1. monoclinic ordered Sc0.25Al0.75N (space group Cm), C replacing N: ML-r²SCAN with HSE06 band edges (remark: further charges may be stable) transition level above valence band (0/-1) 1.8 eV
2. triclinic C30H34O2 (space group P-1), C-on-H antisite: ML-r²SCAN with HSE06 band edges (remark: further charges may be stable) transition level above valence band (0/-1) 3.2 eV
3. trigonal Sr3P6O6N8 (space group P-3), Li replacing Sr: ML-r²SCAN with HSE06 band edges (remark: further charges may be stable) transition level above valence band (0/-1) 0.8 eV
4. triclinic AuPS4 (space group P-1), N replacing S: ML-r²SCAN+rVV10 with HSE06 band edges (remark: further charges may be stable) transition level above valence band (0/-1) 1.1 eV
5. tetragonal BaGe2As2 (space group P4_2mc), Si replacing As: ML-r²SCAN+rVV10 with HSE06 band edges (remark: further charges may be stable) transition level above valence band (0/-1) 0.1 eV
6. MgTe2 (space group Pa-3), N on Te's site: ML-r²SCAN+rVV10 with HSE06 band edges (remark: further charges may be stable) transition level above valence band (0/-1) 0.1 eV
7. AgB2TeAsS (space group I-4m2), Te vacancy: ML-r²SCAN+rVV10 with HSE06 band edges (remark: further charges may be stable) transition level above valence band (0/-1) 0.7 eV
8. monoclinic C15H7N3S2 (space group P2_1/m), N-on-C antisite: ML-HSE06 hybrid DFT (remark: further charges may be stable) transition level above valence band (0/-1) 1.6 eV
9. monoclinic Sr6Y2Al4O15 (space group C2), Zr replacing Y: ML-DD-RSH-CAM (remark: further charges may be stable) transition level above valence band (0/-1) 7.0 eV
10. monoclinic KSbP2S6 (space group P2_1), S-on-Sb antisite: ML-DD-RSH-CAM (remark: further charges may be stable) transition level above valence band (0/-1) 1.3 eV
11. cubic ordered CdTe0.75Se0.25 (space group P-43m), As replacing Se: ML-HSE06 hybrid DFT (remark: further charges may be stable) transition level above valence band (0/-1) 0.3 eV
12. ScN (space group Fm-3m), Mg on Sc's site: ML-r²SCAN with HSE06 band edges (remark: further charges may be stable) transition level above valence band (0/-1) 0.0 eV
13. MgCrIrS4 (space group Imma), Pd on S's site: ML-HSE06 hybrid DFT (remark: further charges may be stable) transition level above valence band (0/-1) 1.3 eV
14. ZnGeAsP (space group Cc), C on As's site: ML-HSE06 hybrid DFT (remark: further charges may be stable) transition level above valence band (0/-1) 0.0 eV
15. orthorhombic perovskite YCoO3, Mg replacing Y: ML-HSE06 hybrid DFT (remark: further charges may be stable) transition level above valence band (0/-1) 0.7 eV
16. monoclinic AgSO3F (space group P2_1), P replacing O: ML-r²SCAN with HSE06 band edges (remark: further charges may be stable) transition level above valence band (0/-1) 2.4 eV